Calculated results with some random noise added

## 3C-SiC, empty C lattice site in the first coordination shell of the O-on-C substitution
approximate HSE06 results
binding energy of the +4 complex: -1.54 eV

## monoclinic HfO2, N_i defect with Nb at a site normally held by Hf as its nearest neighbour
approximate HSE06 results
remark: Nb_Hf–N_i(-3) can rearrange into a lower defect; Nb_Hf–N_i can rearrange into a lower defect; N_i(-3) can rearrange into a lower defect; the host may rearrange around N_i(-3); N_i can rearrange into a lower defect
energy gain upon Nb_Hf(0) + N_i(-3) → Nb_Hf–N_i(-3): 0.72 eV

## alpha-Al2O3 (space group R-3c), C_O-Ga_Al pair
approximate HSE06 results
remark: C_O–Ga_Al(+4) may not be converged
+4/+3 charge-state transition energy above the VBM: 1.95 eV

## wurtzite GaN (space group P63mc), In-on-Ga substitution immediately neighbouring Mn at a site normally held by Ga
approximate HSE06 results
+2/+1 level, VBM-referenced: 0.61 eV

## β-Si3N4, single Si vacancy with an empty N lattice site as its nearest neighbour
approximate HSE06 results
remark: v_N–v_Si(-4) may not be converged; at or just beyond a band edge in HSE06
transition level above valence band (-3/-4): 6.63 eV

## wurtzite AlN (space group P63mc), nearest-neighbour pair of a vacant N site and a single Zn atom replacing Al
approximate HSE06 results
binding energy (attraction positive) for Zn_Al(-1) + v_N(0) → Zn_Al–v_N(-1): 0.97 eV